About these data: all values are estimated by a machine-learned model of the named method and are neither calculated nor measured. Some random noise has been added.

Note that the surrogate HSE06 binding energy (energy released when two neutral defects form a neutral pair) for one Cl atom in an interstitial position directly beside Be on the In sublattice in zinc-blende InP is about 0.9 eV.
For a system consisting of Re substituting for Zn in the first coordination shell of a single Zr atom replacing Zn in zinc-blende ZnS, the surrogate HSE06 pair binding energy (neutral charge states, negative if unbound) is 2.11 eV.
Question: For a complex of Hf at an interstitial site and Ag occupying one Ti site at nearest-neighbour separation in anatase TiO2, what is the defect-pair binding energy (all species neutral, positive for attraction) in surrogate HSE06? Answer: about 6.71 eV.
Estimated defect-defect binding energy for the nearest-neighbour pair of Ca on the Be sublattice and Cl on the O sublattice in BeO (remark: all defects neutral) (surrogate HSE06): about 0.46 eV.
For a single O vacancy and the Sc-on-La substitution side by side in rhombohedral LaAlO3, the neutral binding energy (referenced to the two isolated neutral defects, positive if pairing is favoured) at the surrogate HSE06 level of theory is 0.45 eV.
Applied to Cr at a site normally held by In as a nearest neighbour of one S atom in place of a host As atom in InGaAs2 (P-4m2), surrogate HSE06 gives the binding energy (energy released when two neutral defects form a neutral pair) as about 0.33 eV.
Next is As on the Se sublattice directly beside the F_i defect in zinc-blende ZnSe, where surrogate HSE06 puts the neutral complex binding energy at about 1.3 eV.
For interstitial Al next to Sr at a site normally held by W in bulk 2H-WS2, the binding energy (separated minus paired, all defects neutral) expected from surrogate HSE06 is 2.30 eV.
